# Properties predicted by machine learning

formula	symmetry	system	functional	remark	result
RaNb₂F₁₂	P1, no. 1	-	ML-DFT (r2SCAN)	-	predicted electronic band gap 5.81 eV
Al₀.₂₅Ga₀.₇₅As₀.₈₇₅Sb₀.₁₂₅/In₀.₆₂₅Ga₀.₃₇₅As (substrate: GaAs(001))	-	-	ML-HSE06 + spin-orbit coupling	this method failed a lab check	hole barrier from the first layer into the second layer -0.14 eV
TlHgBr4	Pnna	-	ML-r2SCAN+U+rVV10	-	valence-band hole effective mass 3.7 mₑ
Al8BiP7	R3m	-	ML-HSE06 with spin-orbit coupling	-	predicted electronic band gap 1.06 eV
Zr(0001)/rutile-type MgF₂(101)	-	-	ML-r2SCAN+rVV10 with HSE06 band edges	-	n-type barrier height 2.49 eV
BiSeO(PO4)	P-1	at 300 K	ML-r2SCAN+U	-	κ_lat without phonon-isotope scattering 1.87 W/(m K)
VPd₂/CdSe(101̄0) Schottky junction	-	-	ML-DFT (r2SCAN)	-	interfacial energy γ 0.69 J/m²
Cs2MoOCl5	Cmcm	-	ML-r2SCAN+U	-	predicted electronic band gap 2.39 eV
amorphous Al34Sb6Te40Se20	-	-	ML-DFT (r2SCAN)	a learned potential made the glass	static dielectric constant 13.4
CsCuC2	P42/mmc	-	ML-DFT (r2SCAN)	-	valence-band hole effective mass 1.22 mₑ
MoPdAu	I4mm, no. 107	-	ML-DFT (r2SCAN)	-	resistivity ρ at 300 K 13.2 μΩ cm
TmPtSb	F4̄3m, no. 216	C incorporated on the Sb sublattice	ML-r2SCAN with HSE06 band edges	further charges may be stable; 4f levels left out	(0/−) CTL above the VBM 0.00 eV
P4/nmm BaZrN2(001) on Pnnm OsSb2(010)	-	-	ML-r2SCAN+rVV10 with HSE06 band edges	-	hole barrier from the film into the substrate 0.37 eV
BL Al₂Te₃	-	-	ML-r2SCAN+rVV10	this method failed a lab check	separation energy per unit area 0.221 J/m²
Cs₃Rb₂ThAsCl₁₂	P2, no. 3	-	ML-hybrid DFT (HSE06)	-	electronic contribution to the dielectric constant 2.70
V₅Si₃/ZnO(101̄0) Schottky junction	-	-	ML-DFT (r2SCAN)	-	interfacial energy γ 1.49 J/m²
(0 1 0) La₂Cu₅Ag₅N₂ surface	Pnma, no. 62	-	ML-DFT (r2SCAN)	-	H adsorption energy (r2SCAN) -0.70 eV
Hf3Os on amorphous HfO2	-	-	ML-DFT (r2SCAN)	a learned potential made the glass	W_sep (unrelaxed) 3.68 J/m²
MgGa₂C₂	Cmm2, no. 35	vacant C site	ML-DD-RSH-CAM	further charges may be stable	(0/−) CTL above the VBM 1.51 eV
a-Ge₁₄As₁₂Ga₁₀Te₆₄	-	-	ML-r2SCAN+rVV10	a learned potential made the glass	E_form -0.01 eV atom⁻¹
Cr(110)/TiAl-terminated antiperovskite-type Ti₃AlC(001)	-	-	ML-r2SCAN+rVV10	this method failed a lab check	interface separation energy 3.27 J/m²
Cs₂K₈PtI₁₀Cl₂	I4/mmm, no. 139	-	ML-r2SCAN+rVV10	-	conduction-band effective mass 2.28 mₑ
Co₂Pt₃O₈	C2/m, no. 12	-	ML-r2SCAN+U	-	formation enthalpy -0.84 eV atom⁻¹
(1 0 0) TaVWRu surface	F4̄3m, no. 216	-	an ML model of the study of adsorption in HSE06 (starting from r2SCAN+rVV10's structures)	-	HSE06 ΔE_ads(O) -2.40 eV